Estimates for ideal, clean interfaces

Task: estimate the estimated r2SCAN+rVV10 result for cubic Ba₃SnO(100) deposited on cubic Fe(100).
Answer: work of separation 1.68 J/m²

Task: estimate the estimated r2SCAN+rVV10 result for rhombohedral RhF₃(0001) deposited on palmierite-type Ba₃P₂O₈(0001).
Answer: work of separation 1.54 J/m²

Q: What does estimated r2SCAN+rVV10 give for cubic ScAs(100) deposited on tetragonal Hf₅Te₄(110)?
A: The work of separation is 1.08 J/m².

Q: What does estimated r2SCAN+rVV10 give for I4/mcm TiSb2(112) on Pm-3m LaZn(110)?
A: The work of separation is 1.98 J/m².

Q: What does estimated r2SCAN+rVV10 give for orthorhombic Ru₅Si₃(100) deposited on cubic Ir(100)?
A: The work of separation is 5.42 J/m².

Task: estimate the estimated r2SCAN+rVV10 result for trigonal ZrTe₂(0001) deposited on cubic TlBr(110) (remark: this method failed a lab check: work of separation).
Answer: work of separation 0.28 J/m²

Task: estimate the estimated r2SCAN+rVV10 result for cubic Ir(111) deposited on A15 Nb₃Te(100).
Answer: work of separation 4.78 J/m²

Task: estimate the estimated r2SCAN+rVV10 result for cubic RuAl(110) deposited on WC-type ZrTe(101̄0).
Answer: work of separation 1.52 J/m²